Estimates, from a fitted model

For each compound: ML-estimated band gap [electron volts]; ML-estimated melting point [kelvin]; ML-estimated Debye temperature [kelvin]; ML-estimated heat of formation [eV/atom]
Cu2MnO4: 1.18 1305 428 -1.24
Ga2S6SiSr: 3.64 1287 298 -1.27
KSrSb: 1.24 1344 201 -0.90
YGeO (P21/c): 0.85 1809 367 -2.37
Al2Ba3N4: 2.42 1655 313 -1.14
FePSe: 0.29 1409 583 -0.43
CaI3Rb: 4.98 845 125 -1.82
B1.95Al0.05S3: 2.87 780 301 -0.52